Learned estimates of DFT results:

Crystal  Symmetry  Functional  Vibrational Helmholtz energy A_vib at 600 K [meV per atom]
gold titanium sulfide (AuTi2S4)  Fd-3m  ML-r²SCAN  -132
La2InSbO7  Imma  ML-r²SCAN  -65
neodymium manganese gallium sulfide (Nd3MnGaS7)  P4/mnc  ML-r²SCAN  -143
lutetium tantalum oxide (LuTaO4)  Pnc2  ML-r²SCAN  -50